ML estimates for real and hypothetical materials

At the ML-r²SCAN level, the Zr3Co/a-HfO2 interface, with 4.5 O/nm² at the interface (remark: a learned potential made the glass; this method failed a lab check) shows a metal gate effective work function of 3.55 eV. At the ML-r²SCAN level, Fe2ScO (space group P21/m) shows a modulus of rigidity (G) of 66 GPa.